Q: What does ML-r2SCAN+U give for monoclinic Ca7Fe2O9 (calcium iron oxide) in C2?
A: The energy of formation is -2.83 eV per atom.

Task: estimate the ML-r2SCAN with HSE06's shift result for glassy (SiO2)0.39(TiO2)0.33(ZrO2)0.28 (remark: a learned potential made the glass; this method failed a lab check).
Answer: estimated Tauc gap 4.48 eV

Task: estimate the ML-HSEsol result for Ge2Te3 in C2/c.
Answer: estimated band gap 1.32 eV

Q: What does ML-DFT (r2SCAN) give for ScNi5 in P63mc?
A: The energy of formation is -0.25 eV per atom.

Task: estimate the ML-DFT (r2SCAN) result for K2Pa2O5F2 in I4/mmm (at 300 K).
Answer: isotopically pure lattice thermal conductivity 2.74 W/(m K)

Q: What does an ML model of the study of a defect (r2SCAN, against HSE06's band edges) give for the hydrogen interstitial in orthorhombic BaO3Ti (remark: further charges may be stable)?
A: The defect's formation energy in mid-gap, under the growth that favours it is 0.50 eV.

Task: estimate the ML-hybrid DFT (HSE06) result for monoclinic GaIn2Li3S3Te3 in Cc.
Answer: estimated band gap 2.60 eV

Task: estimate the ML-DFT (r2SCAN) result for monoclinic AgPS4Zn in Pc.
Answer: static permittivity 8.3

Task: estimate the ML-r2SCAN+rVV10 result for ZrMo2(110) [Fd-3m] on a C(111) [Fd-3m] substrate (remark: this method failed a lab check).
Answer: work of separation 6.34 J/m²

Q: What does ML-r2SCAN+rVV10 give for glassy (ZnO)0.656(WO3)0.197(Al2O3)0.093(MgO)0.055 (remark: a learned potential made the glass)?
A: The Young's modulus is 81 GPa.

Q: What does ML-r2SCAN+U give for tetragonal FeZrF7 (iron zirconium fluoride) in P4/mbm?
A: The mean electron mass is 27.6 electron masses.

Task: estimate the ML-r2SCAN+rVV10 with HSE06 band edges result for In(101) on LiAlO2(100) (γ-LiAlO2 structure).
Answer: electron barrier 2.12 eV

Task: estimate the ML-DFT (r2SCAN) result for tetragonal GeLaSb in P4/nmm.
Answer: shear modulus 29.9 GPa

Task: estimate the ML-hybrid DFT (HSE06) result for a magnesium-on-indium substitution in tetragonal InPS4 in I-4 (remark: further charges may be stable).
Answer: transition level above valence band (0/-1) 0.47 eV

Task: estimate the ML-r2SCAN+rVV10 result for tetragonal BrK3O2(105) in P4/mmm (from the bulk band edges).
Answer: ionization potential 2.37 eV

Task: estimate the ML-DFT (r2SCAN) result for the (0001) surface of Pd3Te8 in R-3m.
Answer: work function 4.82 eV

Task: estimate the ML-DFT (r2SCAN) result for monoclinic BeCdAg2O3 (beryllium cadmium silver oxide) in P21/c.
Answer: mean electron mass 0.44 electron masses

Q: What does ML-hybrid DFT (HSE06) give for the (110) surface of BaCa2In6S12 in P4122 (from the bulk band edges)?
A: The ionization potential is 6.22 eV.

Task: estimate the ML-DFT (r2SCAN) result for orthorhombic Al4LaNi11Si4Zr(001) in Immm.
Answer: surface energy 1.66 J/m²

Q: What does ML-RPBE give for the (110) surface of Pt4CuB3 in Pmmm?
A: The adsorption energy of CO by RPBE is -0.92 eV.

Task: estimate the ML-DFT (r2SCAN) result for rhombohedral B4OSi5 in R-3m.
Answer: resistivity at 300 K 27.3 μΩ cm

Task: estimate the ML-r2SCAN+rVV10 with HSE06 band edges result for Pd(001) on ZnGa2O4(001) (spinel structure).
Answer: electron barrier 1.61 eV

Task: estimate the ML-RPBE result for the (001) surface of W4Ga3 in Pnma.
Answer: adsorption energy of S by RPBE -1.18 eV

Q: What does ML-r2SCAN+U and HSE06 give for monoclinic GeNb2O12SrTh2 in Cm?
A: The electronic permittivity is 4.18.

Q: What does ML-DFT (r2SCAN) give for the (112) surface of Al2Zn4Ga3Ag5 in Cm?
A: The surface energy is 0.73 J/m².

Q: What does ML-r2SCAN+U give for tetragonal Hg2RhVO6 (mercury rhodium vanadium oxide) in I4/m?
A: The static permittivity is 57.5.

Q: What does ML-r2SCAN and r2SCAN+rVV10 give for monoclinic Bi3CeCrGa3Se12 in P21/m?
A: The static permittivity is 23.1.

Q: What does an ML model of a dielectric-dependent hybrid+SOC give for the NaSbO3/AgNb0.75Ta0.25O3 heterojunction on a (001) AgNbO3 substrate (remark: this method failed a lab check)?
A: The electron barrier from the first layer into the second is 0.65 eV.

Q: What does ML-DFT (r2SCAN) give for the (001) facet of orthorhombic CuAlS2 (copper aluminum sulfide) in Pnma?
A: The ionization potential is 5.48 eV.

Task: estimate the ML-r2SCAN with HSE06 band edges result for a vacancy on the selenium sublattice in monoclinic Li3Y2BiSe6 (lithium yttrium bismuth selenide) in C2/m (growth conditions most conducive to defect formation) (remark: further charges may be stable).
Answer: formation energy with Fermi level in mid gap 2.01 eV

Task: estimate the ML-B3LYP result for tetragonal CaAu2O4 (calcium gold oxide) in I41/a.
Answer: electronic permittivity 5.48

Task: estimate the ML-DFT (r2SCAN) result for tetragonal Pd2CuZn5 intermetallic in P4mm.
Answer: estimated band gap 0.00 eV